Estimates for ideal, clean interfaces

I-42m V3S(100) on C2/m Ni3Sn4(100) by ML-predicted r2SCAN+rVV10 => interfacial work of separation 3 J m⁻²
lead (001) on a vanadium nitride (001) (rock salt structure) substrate by ML-predicted r2SCAN+rVV10 (remark: this method has passed no lab check, and failed one on pairs that react) => interfacial work of separation 0.8 J m⁻²
lead (001) on a silicon carbide (110) (zinc blende structure) substrate by ML-predicted r2SCAN+rVV10 (remark: this method failed its lab check) => interfacial work of separation 1.4 J m⁻²
Pnnm Ti2Se(010) on Pm-3m SrTl(110) by ML-predicted r2SCAN+rVV10 => interfacial work of separation 1.7 J m⁻²